ML-r2SCAN predicts that the Na–Ta exchange defect in NaTaTe3 [P-1, no. 2] (charge: 0) has an energy cost of swapping two nearby atoms of 1.8 eV.

ML-r2SCAN gives the Sn–V exchange defect in Ir2VSn [I4/mmm, no. 139] (charge: 0) an energy cost of swapping two nearby atoms of 1.2 eV.

ML-r2SCAN predicts that the Al–Ga exchange defect in Mg3Ga4Al7 [C2/m, no. 12] (charge: 0) has an energy cost of swapping two nearby atoms of 0.0 eV.

ML-r2SCAN predicts that the Ba–Te exchange defect in Ba2Sc2Te5 [Immm, no. 71] (charge: 0) has an energy cost of swapping two nearby atoms of 4.6 eV.

ML-r2SCAN predicts that the Nb–Ti exchange defect in TiNb2O7 [Pa-3, no. 205] (charge: 0) has an energy cost of swapping two nearby atoms of 0.7 eV.

ML-r2SCAN predicts that the Al–Be exchange defect in Ru3Al2Be2 [Cmmm, no. 65] (charge: 0) has an energy cost of swapping two nearby atoms of 0.5 eV.

ML-r2SCAN predicts that the Cu–Ca exchange defect in Cu2CaSnSe4 [Pmn21, no. 31] (charge: 0) has an energy cost of swapping two nearby atoms of 0.6 eV.

ML-r2SCAN gives Mn and Pt on each other's sites in MnPt3 [Pm-3m] (charge: 0) an energy cost of swapping two nearby atoms of 1.2 eV.

ML-r2SCAN gives the Cu–Y exchange defect in YCu2Ge2 [P4/nmm, no. 129] (charge: 0) an energy cost of swapping two nearby atoms of 3.3 eV.

ML-r2SCAN+rVV10 predicts that the Be–Cd exchange defect in BeCdTeSe [I-4m2, no. 119] (charge: 0) has an energy cost of swapping two nearby atoms of 0.2 eV.

ML-r2SCAN gives the Sn–Mn exchange defect in Mn2SnS4 [Pnma, no. 62] (charge: 0) an energy cost of swapping two nearby atoms of 1.1 eV.

ML-r2SCAN+rVV10 gives the Si–S exchange defect in Ga2SiS [I-42d, no. 122] (charge: 0) an energy cost of swapping two nearby atoms of 0.7 eV.

ML-r2SCAN gives the Nb–Zn exchange defect in Ti4Nb9Zn5Ir12W2 [P1, no. 1] (charge: 0) an energy cost of swapping two nearby atoms of 0.3 eV.

ML-r2SCAN predicts that the Cd–Sc exchange defect in ScCd2 [P6/mmm, no. 191] (charge: 0) has an energy cost of swapping two nearby atoms of 1.4 eV.

ML-r2SCAN+rVV10 gives the S–Sn exchange defect in Sr3SnS4 [Pm-3m, no. 221] (charge: 0) an energy cost of swapping two nearby atoms of 4.0 eV.

ML-r2SCAN+rVV10 predicts that Pb and Si on each other's sites in PbSi3Ru4 [Cmmm] (charge: 0) has an energy cost of swapping two nearby atoms of 1.7 eV.

ML-r2SCAN predicts that the Zr–Zn exchange defect in ZnZrO3 [R3c, no. 161] (charge: 0) has an energy cost of swapping two nearby atoms of 0.4 eV.

ML-r2SCAN predicts that the Zn–Sn exchange defect in Zn3Sn [P63/mmc, no. 194] (charge: 0) has an energy cost of swapping two nearby atoms of 0.3 eV.

ML-r2SCAN gives Au and Pd on each other's sites in VPd6Au2 [P-62m] (charge: 0) an energy cost of swapping two nearby atoms of 0.1 eV.

ML-r2SCAN gives the Li–Sc exchange defect in Li3ScSb2 [P-3m1, no. 164] (charge: 0) an energy cost of swapping two nearby atoms of 1.1 eV.

ML-r2SCAN predicts that the Sb–Zn exchange defect in CeZnSbN [P4/nmm, no. 129] (charge: 0) has an energy cost of swapping two nearby atoms of 3.1 eV.

ML-r2SCAN+U predicts that the Ca–Y exchange defect in CaY7S12 [Im-3, no. 204] (charge: 0) has an energy cost of swapping two nearby atoms of 0.0 eV.

ML-r2SCAN gives the Ni–Rh exchange defect in Ni2Rh4Sb2B [Pmc21, no. 26] (charge: 0) an energy cost of swapping two nearby atoms of 0.2 eV.

ML-r2SCAN gives the Sr–Cd exchange defect in Sr3InCd2O6 [C2/m, no. 12] (charge: 0) an energy cost of swapping two nearby atoms of -0.2 eV.